# Learned estimates of DFT results for materials that may not exist

With ML-DFT-r2SCAN, we obtain for the (001) facet of Al1 Zn1 (space group Cmcm, #63) an E<sub>vac</sub> − E<sub>F</sub> of 4.23 eV.
Calculations on Mn1 O6 Ra2 Zr1 (space group Fmmm, #69) with ML-r2SCAN+U yield a m<sub>h</sub>* of 2.24 m_0.
Calculations on the In<sub>0.125</sub>Al<sub>0.1875</sub>Ga<sub>0.6875</sub>As<sub>0.5</sub>Sb<sub>0.5</sub>/Al<sub>0.5625</sub>Ga<sub>0.4375</sub>Sb interface on a (110) GaSb substrate with ML-HSE06 + spin-orbit coupling (remark: this method failed a lab check) yield an E<sub>c</sub>(Al<sub>0.5625</sub>Ga<sub>0.4375</sub>Sb) - E<sub>c</sub>(In<sub>0.125</sub>Al<sub>0.1875</sub>Ga<sub>0.6875</sub>As<sub>0.5</sub>Sb<sub>0.5</sub>) of 0.85 eV.
Calculations on a H<sub>i</sub> center in Mo1 O3 (space group P2<sub>1</sub>/m, #11) with ML-DFT-HSE06 (remark: further charges may be stable) yield a (0/1-) thermodynamic transition level above the valence band edge of 3.30 eV.
With ML-r2SCAN+rVV10, we obtain for amorphous Al50Li25La16Si9 oxide (remark: a learned potential made the glass) a mass density ρ<sub>m</sub> of 3.59 g/cm3.
With ML-r2SCAN+D3, we obtain for amorphous Sb28Se72 (remark: a learned potential made the glass) a formation energy per atom (ΔE<sub>f</sub>) of -0.08 eV atom⁻¹.
With ML-r2SCAN+rVV10, we obtain for NbO (100) deposited on NiSb<sub>2</sub> (101) (remark: this method failed a lab check) an ideal work of separation of 2.63 J/m².
With ML-DFT-r2SCAN, we obtain for a neutral N vacancy in CaTaO2N (space group Pmc21) (N-rich) an E<sub>f</sub> of 3.85 eV.
Calculations on BeSiP2 (space group I-42d) with ML-DFT-r2SCAN yield an isotopically pure average lattice thermal conductivity at 300 K (r2SCAN, BTE) of 134 W/(m·K).
With ML-r2SCAN+rVV10, we obtain for Hg3 O4 S8 W3 (space group P1, #1) a heat of formation of -0.93 eV atom⁻¹.
Calculations on the (301) facet of O7 Sc1 Sr3 (space group P4/mbm, #127) with ML-DFT-r2SCAN yield an E<sub>vac</sub> − E<sub>F</sub> of 4.67 eV.
Calculations on Sr2La2O5 (space group Pnma) with ML-DFT-r2SCAN yield an isotopically pure average lattice thermal conductivity at 300 K (r2SCAN, BTE) of 2.00 W/(m·K).